All results below come from a machine-learned surrogate that estimates what the named method would give; none is a calculation or measurement. Some random noise has been added.

As for substitutional vanadium on the La site directly beside a vacancy left by a missing La atom in hexagonal La2O3, the pair binding energy (energy of the isolated neutral defects minus that of the neutral pair) with ML-HSE06 comes out at about 4.6 eV.
In the case of an added Mo atom on top of the layer paired with the W adatom at nearest-neighbour distance in monolayer MoSe2, the pair binding strength (energy by which the neutral pair lies below its separate neutral constituents) from ML-HSE06 is 1.6 eV.
The pair binding strength (energy by which the neutral pair lies below its separate neutral constituents) that ML-HSE06 assigns to the 1NN complex of Cr at a site normally held by C with Pd substituting for C in diamond is about 2.48 eV.
We consider substitutional Bi on the Si site as a nearest neighbour of an extra Cr atom between lattice sites in SiC (F-43m) (remark: all defects neutral), for which the ML-HSE06 defect-defect binding energy is about 0.39 eV.
ML-HSE06 puts the binding energy (separated minus paired, all defects neutral) for the 1NN complex of the Br_O substitutional defect with Cr substituting for La in hexagonal La2O3 at 1.0 eV.
Evaluating the association energy (energy released on pairing, with all species neutral) for a single Mo vacancy next to a single Co atom replacing Mo in monolayer MoSe2 with ML-HSE06 gives 1.53 eV.
ML-HSE06 puts the pairwise binding energy for the 1NN complex of one Sc atom in place of a host Zn atom with P occupying one Te site in ZnTe (remark: all defects neutral) at 2.10 eV.
Property: pair binding energy; system: a pair of adjacent defects in Hf0.5Zr0.5O2 in hafnia's polar orthorhombic form, with Hf and Zr in alternate (001) planes comprising a vacant Hf site and Si at a site normally held by Zr (remark: all defects neutral); ML-HSE06 value: about 0.40 eV.
In the case of SnO2 containing the Mg-on-Sn substitution and an extra O atom between lattice sites as nearest neighbours, the neutral complex binding energy from ML-HSE06 is about 0.9 eV.
Applied to the 1NN complex of the Bi-on-P substitution with O substituting for P in GaP (remark: all defects neutral), ML-HSE06 gives the pairwise binding energy as about 0.15 eV.
For a system consisting of S at a site normally held by As and the La_Al substitutional defect in adjacent positions in the zinc-blende AlAs lattice, the ML-HSE06 neutral-pair binding energy (positive when the pair is more stable than its separate neutral parts) is 1.0 eV.
The ML-HSE06 functional places the binding energy (separated minus paired, all defects neutral) for the 1NN complex of one Au atom in place of a host Cd atom with a single O atom replacing Te in CdTe at 0.2 eV.
In this work, the binding energy for a pair of adjacent defects in litharge-type SnO comprising vanadium at an interstitial site and an interstitial O atom (remark: all defects neutral) at the ML-HSE06 level is 0.6 eV.
Q: What is the ML-HSE06 binding energy (cost of moving the two defects far apart, all species neutral) for Nb occupying one Al site and one Sr atom in place of a host Al atom side by side in α-Al2O3? A: 7.0 eV.
At the ML-HSE06 level, the pair binding strength (energy by which the neutral pair lies below its separate neutral constituents) for one Nb atom in place of a host Mo atom and a single Ba atom replacing Mo side by side in bulk 2H-MoS2 is about 0.41 eV.
At the ML-HSE06 level, the defect-defect binding energy for Hf occupying one Y site in the first coordination shell of F on the O sublattice in Y2O3 (Ia-3) (remark: all defects neutral) is 0.8 eV.
